Compound, Symmetry, Case, Theory, Energy to exchange two nearby atoms [eV]
Li3Hf7Al2O7, "R-3, #148", "paired Al-on-Hf and Hf-on-Al antisites, charge: 0", ML-r²SCAN, 2.95